Calculated results with some random noise added

SiGe, diffusing Pd interstitials [0], ordered zinc-blende; approximate r2SCAN; migration barrier (in all three dimensions): 0.68 eV
4H-SiC, vacancy-mediated Ga_Si (V_Si partner) in charge state -2, unpaired electrons: 3; approximate HSE06 (remark: The lowest form has the vacancy as far from the guest as the definition allows, so they may repel, and be kept together only by the definition; At the lowest form or the saddle a carrier is only weakly bound, and spreads over much of the supercell; If the spin changes on the way, to 1 unpaired electrons, the barrier in r2SCAN could be as low as 3.64 eV; If the spin changes on the way, to 1 unpaired electrons, the barrier in HSE06 could be as low as 3.52 eV); long-range migration barrier (within the (0 0 1) plane): 4.06 eV
BN in P63/mmc, C_int carrying total charge -2, hexagonal; approximate HSE06; migration barrier (within the (0 0 1) plane): 1.42 eV
AlN in P63mc, -1 state of interstitially diffusing B, wurtzite, unpaired electrons: 2; approximate r2SCAN (remark: If the spin changes on the way, to 0 unpaired electrons, the barrier in r2SCAN could be as low as 0.70 eV; In HSE06 the form with 0 unpaired electrons is 0.08 eV lower, and its own barrier is 0.64 eV); hopping barrier for long-range diffusion (within the (0 0 1) plane): 2.22 eV